Estimated by a model fitted to DFT

According to estimated r2SCAN+rVV10, LaTe (100)/CuSe2 (001) has a work per unit area to separate the interface into two free surfaces of 2.11 J m-2.

According to estimated r2SCAN+rVV10, TbMg (110)/NiS (02-21) has a work per unit area to separate the interface into two free surfaces of 3.07 J m-2.

At the estimated r2SCAN+rVV10 level, Pm-3m RuAl(111) on F-43m CuI(111)B (remark: this method failed a lab check: work of separation) shows a work per unit area to separate the interface into two free surfaces of 2.05 J m-2.

At the estimated r2SCAN+rVV10 level, CuInO2 (01-12)/cubic CdS (110) shows a work per unit area to separate the interface into two free surfaces of 1.11 J m-2.

At the estimated r2SCAN+rVV10 level, TiAlN2 (110) [rock salt (100)]/Ba2Nb5O9 (001) shows a work per unit area to separate the interface into two free surfaces of 2.91 J m-2.

At the estimated r2SCAN+rVV10 level, GdNbO4 (110)/CuRhO2 (01-12) shows a work per unit area to separate the interface into two free surfaces of 1.24 J m-2.

At the estimated r2SCAN+rVV10 level, NbSi2 (10-11)/Mo (110) shows a work per unit area to separate the interface into two free surfaces of 4.33 J m-2.

At the estimated r2SCAN+rVV10 level, Cu15Si4 (110)/ThTe (110) shows a work per unit area to separate the interface into two free surfaces of 2.18 J m-2.

At the estimated r2SCAN+rVV10 level, a film of Sc (0001) on anatase-type TiO2 (001) (remark: this method failed a lab check: a work of adhesion's change between two substrates) shows a reversible work per unit area to separate the interface into two free surfaces of 3.14 J m-2.

According to estimated r2SCAN+rVV10, P63/mmc WS2(0001) on R-3m Ge4As2Te7(0001) has a work per unit area to separate the interface into two free surfaces of 0.29 J m-2.

According to estimated r2SCAN+rVV10, SrSn (111)/LaRh2 (110) has a work per unit area to separate the interface into two free surfaces of 2.09 J m-2.

At the estimated r2SCAN+rVV10 level, I4/mmm TiAl3(001) on R-3m PtCoO2(01-12) shows a work per unit area to separate the interface into two free surfaces of 3.66 J m-2.

According to estimated r2SCAN+rVV10, Al (100)/Mo (111) has a work per unit area to separate the interface into two free surfaces of 4.26 J m-2.

According to estimated r2SCAN+rVV10, Ga (111)/Ag (110) has a work per unit area to separate the interface into two free surfaces of 1.86 J m-2.

At the estimated r2SCAN+rVV10 level, Nb4AlC3 (0001)/SrGa4 (101) shows a work per unit area to separate the interface into two free surfaces of 3.25 J m-2.

According to estimated r2SCAN+rVV10, Na (110)/YB12 (110) has a work per unit area to separate the interface into two free surfaces of 1.51 J m-2.